# A fitted model's guesses (not calculations)

- In2Ni2Fe4B (I4/mmm): ML-r2SCAN bulk over shear modulus 2.9
- MgCu4Ag (F-43m): ML-r2SCAN bulk over shear modulus 2.7